Surrogate-model predictions

1. α-Al2O3, 1NN complex of the W_Al substitutional defect with an interstitial O atom: ML-HSE06 (remark: shallow levels aren't counted) +1/0 thermodynamic level below the CBM 4.39 eV
2. HfO2 in Pca21, nearest-neighbour pair of substitutional S on the O site and Si occupying one Hf site: estimated HSE06 binding energy (positive if they attract) (S_O(0) + Si_Hf(0) → S_O–Si_Hf(0)) 1.74 eV
3. SiC in P63mc, mobile interstitial Ru [+1], 4H: ML-estimated HSE06 hopping barrier for long-range diffusion 2.43 eV
4. β-Ga2O3, Zn substituting for Ga beside In in place of one Ga atom: ML-HSE06 binding energy (positive if they attract) (Fermi level at mid-gap) 0.02 eV
5. wurtzite GaN, O_N-Ga_i complex: ML-HSE06 (remark: shallow levels aren't counted) transition level above valence band (+2/+1) 2.5 eV
6. low quartz (SiO2), nearest-neighbour pair of an extra O atom between lattice sites and a single Mg atom replacing Si: ML-estimated HSE06 binding energy (Fermi level at the valence band's top) 2.57 eV
7. monoclinic ZrO2, interstitially diffusing Co, q = +1: ML-estimated HSE06 activation energy for migration 2.9 eV
8. silicon, Se replacing a Si atom next to an extra, interstitial H atom: ML-predicted HSE06 charge-neutral pair binding energy 1.68 eV